strontium cerium mercury sulfide Sr2CeHgS5 (Cmc2_1, no. 36); ML-r²SCAN shifted to the HSE06 gap; refractive index at 589 nm for light polarized along c 2.84
K5CrH8 (Cmmm); ML-r²SCAN+U+rVV10 shifted to the HSE06 gap; refractive index at 589 nm for light polarized along c 1.65